{"formula": "BiCuO40Pb6Ti16", "sg": "P1, triclinic", "xc": "ML-r2SCAN meta-GGA", "electronic permittivity": 5.3}
{"formula": "CaTiAl2Si2O10", "sg": "Ima2", "xc": "ML-r2SCAN meta-GGA", "electronic permittivity": 3.3}
{"formula": "CeGe3O8", "sg": "P1", "xc": "ML-r2SCAN meta-GGA", "electronic permittivity": 3.7}
{"formula": "Al12Cu5Ga8H15O40", "sg": "P2_1, monoclinic", "xc": "ML-r2SCAN meta-GGA", "electronic permittivity by r2SCAN": 3.5}
{"formula": "B2BeC2", "sg": "Pmc2_1, orthorhombic", "xc": "ML-HSE06 hybrid DFT", "electronic permittivity": 7.4}
{"formula": "NaPrTe2", "sg": "Fd-3m, cubic", "xc": "ML-HSE06 hybrid DFT", "electronic permittivity": 6.7}
{"formula": "KGa2Cl5", "sg": "I4/mcm", "xc": "ML-HSE06 hybrid DFT", "electronic permittivity": 3.0}
{"formula": "Ag2CaO5Y2", "sg": "P4_2/mnm, tetragonal", "xc": "ML-HSE06 hybrid DFT", "electronic permittivity": 4.0}
{"formula": "I5Li2U", "sg": "I4/mcm, tetragonal", "xc": "ML-HSE06 hybrid DFT", "electronic permittivity": 4.5}
{"formula": "SrCaScO3Cl", "sg": "P4/nmm", "xc": "ML-r2SCAN meta-GGA", "electronic permittivity": 3.6}
{"formula": "Al2NiS2Se2", "sg": "R3m, rhombohedral", "xc": "ML-r2SCAN meta-GGA", "electronic permittivity by r2SCAN": 7.2}
{"formula": "As2Ge3Mg2N6Th2", "sg": "P3m1, trigonal", "xc": "ML-HSE06 hybrid DFT", "electronic permittivity": 7.6}
{"formula": "C2CuO6Sr", "sg": "R-3, rhombohedral", "xc": "ML-HSE06 hybrid DFT", "electronic permittivity": 3.0}
{"formula": "NaPt2Se3", "sg": "P63mc", "xc": "ML-r2SCAN and r2SCAN+rVV10", "electronic permittivity": 11}
{"formula": "Cu3O4Si", "sg": "C2/m, monoclinic", "xc": "ML-HSE06 hybrid DFT", "electronic permittivity": 4.5}
{"formula": "8H-Ba2CrO6Ta", "xc": "ML-r2SCAN+U and HSE06", "electronic permittivity": 4.6}